Machine-learning estimates, not calculations

Calculations on a lithium–titanium defect pair (Li_Al–Ti_Al) in zincblende aluminium arsenide with ML-predicted HSE06 yield a pairing energy ((Li_Al-Ti_Al)⁰ from Li_Al⁻ + Ti_Al⁺, > 0 is attractive) of 0.5 eV. With estimated HSE06, we obtain for a titanium–tungsten defect pair (Ti_Al–W_Al) in wurtzite aluminium nitride [P6₃mc, #186] (remark: shallow levels aren't counted) a charge-state transition level (3+/2+) referenced to the VBM of 1.87 eV. Calculations on Mn on Ga's site next to interstitial Li in beta-Ga2O3 [C2/m] with ML-HSE06 yield a pairing energy (EF = Ev + Eg/2, > 0 is attractive) of 0.11 eV. With ML-predicted HSE06, we obtain for S on O's site next to a vacancy of O in α-quartz GeO2 [P3121] a pairing energy (neutral defects, > 0 is attractive) of 0.4 eV.